Output of a DFT surrogate for possibly hypothetical materials (not simulated directly)

ML-r²SCAN run on trigonal HfNbGaC in #164 finished: Im ε_inter at ħω = 1 eV = 31.1
ML-r²SCAN run on monoclinic Sr3La2Sc3Nb2Zn2 in #12 finished: Im ε_inter at ħω = 1 eV = 36.1
ML-r²SCAN run on Hf2B3 in Cmcm finished: Im ε_inter at ħω = 1 eV = 19.5
ML-r²SCAN run on rhombohedral Sc4Al2FeAu in #166 finished: Im ε_inter at ħω = 1 eV = 24.1
ML-r²SCAN run on ZnIn14Ga in Cmmm finished: Im ε_inter at ħω = 1 eV = 40.6
ML-r²SCAN run on hexagonal Pd2ZrCo in #191 finished: Im ε_inter at ħω = 1 eV = 27.2
ML-r²SCAN run on hexagonal CoN in #194 finished: Im ε_inter at ħω = 1 eV = 38.8
ML-r²SCAN run on trigonal Co2Cu2Sn9Ir in #164 finished: Im ε_inter at ħω = 1 eV = 40.8
ML-r²SCAN run on hexagonal Zr4TaC3 in #194 finished: Im ε_inter at ħω = 1 eV = 32.1
ML-r²SCAN run on tetragonal La2CaRh4Bi3 in #115 finished: Im ε_inter at ħω = 1 eV = 24.3
ML-r²SCAN run on tetragonal CaFe2GeAs in #107 finished: Im ε_inter at ħω = 1 eV = 19.8
ML-r²SCAN run on tetragonal AlSn2IrPt3Au2 in #123 finished: Im ε_inter at ħω = 1 eV = 32.1
ML-r²SCAN run on In5Mg2Cu2 in Cmce finished: Im ε_inter at ħω = 1 eV = 75
ML-r²SCAN run on tetragonal Mg2Ni5C in #107 finished: Im ε_inter at ħω = 1 eV = 43.6
ML-r²SCAN run on orthorhombic Zn6Au5As in #71 finished: Im ε_inter at ħω = 1 eV = 60
ML-r²SCAN run on cubic CrMnNiGa in #216 finished: Im ε_inter at ħω = 1 eV = 14.3
ML-r²SCAN run on orthorhombic La2YPd2AgIn3 in #38 finished: Im ε_inter at ħω = 1 eV = 31.4
ML-r2SCAN+rVV10 run on SrZn2Bi2 in I4/mmm finished: Im ε_inter at ħω = 1 eV = 10.7
ML-r²SCAN run on tetragonal Pt7FeSi2 in #139 finished: Im ε_inter at ħω = 1 eV = 43.4
ML-r²SCAN run on orthorhombic Li4Bi3 in #47 finished: Im ε_inter at ħω = 1 eV = 12.1
ML-r2SCAN+rVV10 run on monoclinic Bi5AsTe4 in #11 finished: Im ε_inter at ħω = 1 eV = 50.0
ML-r²SCAN run on hexagonal CrP in #194 finished: Im ε_inter at ħω = 1 eV = 18.7
ML-r²SCAN run on Hf2Zn3 in C2/m finished: Im ε_inter at ħω = 1 eV = 36.0
ML-r²SCAN run on CaRh2Si2 in I4/mmm finished: Im ε_inter at ħω = 1 eV = 26.5